{"compound": "ordered TiIn₁.₅Al₁.₅", "space_group": "I4/mmm", "method": "ML-r2SCAN", "estimated band gap Eg [eV]": 0.00}
{"compound": "Na₄TaO₅", "space_group": "P1̄", "method": "ML-r2SCAN", "average electron effective mass [m₀]": 12.1}
{"compound": "OsCSi", "space_group": "I4mm", "method": "ML-r2SCAN+rVV10", "shear elastic modulus [GPa]": 183}
{"compound": "RbCoPt₃RhS₉", "space_group": "P2₁/m", "method": "ML-HSE06", "high-frequency dielectric constant ε∞": 8.7}
{"compound": "CuInAlO4", "space_group": "Cmcm", "system": "Al and Cu on each other's sites, charge: 0", "method": "ML-r2SCAN", "formation energy of a close antisite pair [eV]": 1.12}
{"compound": "WGe₃O₈", "space_group": "C2", "method": "ML-r2SCAN", "shear elastic modulus [GPa]": 45.0}
{"compound": "La4Rh3Te", "space_group": "I4/mmm", "method": "ML-r2SCAN", "electron-phonon resistivity at 300 K [uOhm cm]": 61}
{"compound": "LiRuO₃", "space_group": "P1̄", "system": "(001) facet", "method": "ML-r2SCAN", "ionization potential (IP) [eV]": 5.61}
{"compound": "a-Ta₁₁.₉Si₁₁.₂Hf₄.₈Al₄.₂O₆₇.₉", "method": "ML-r2SCAN+rVV10", "remark": "a learned potential made the glass", "E_form [eV per atom]": -3.10}
{"compound": "AgCuAl₂Te₄", "space_group": "I4̄2m", "system": "(102) facet, from the bulk band edges", "method": "ML-HSE06", "ionization potential (IP) [eV]": 5.34}
{"compound": "LuYGe₂", "space_group": "Amm2", "method": "ML-r2SCAN", "E_form [eV per atom]": -0.92}
{"compound": "amorphous silicon-sulfur (61 at.% Si and 39 at.% S)", "method": "ML-r2SCAN+D3", "remark": "a learned potential made the glass", "estimated bandgap without tail states [eV]": 1.89}
{"compound": "Rb₂VF₅", "space_group": "P4/mmm", "system": "neutral vanadium monovacancy (v(V)), V-rich limit", "method": "ML-r2SCAN+U", "formation energy [eV]": 7.49}
{"compound": "wurtzite-stannite Cu₂MgSiS₄", "system": "Cu vacancy diffusion, ion charge: 1, path: the easiest", "method": "ML-HSE06 on a learned potential's paths", "diffusion barrier [eV]": 0.84}
{"compound": "InAs/In₀.₈₁₂₅Ga₀.₁₈₇₅As₀.₇₅Sb₀.₂₅ heterojunction grown on GaAs(001)", "method": "ML-HSE06 + SOC", "remark": "this method failed a lab check", "hole barrier from InAs into In₀.₈₁₂₅Ga₀.₁₈₇₅As₀.₇₅Sb₀.₂₅ [eV]": -0.31}
{"compound": "Mg₃Ni₃Fe₂O₉", "space_group": "P31m", "method": "ML-r2SCAN+U", "shear elastic modulus [GPa]": 89}